Approximate values from a learned model for possibly hypothetical materials:

## N15 Nb7 Ti1 Y8 (space group P31m), Nb_Y–Y_Nb double antisite, charge: 0
ML-DFT (r2SCAN) results
formation energy of a close antisite pair: 0.95 eV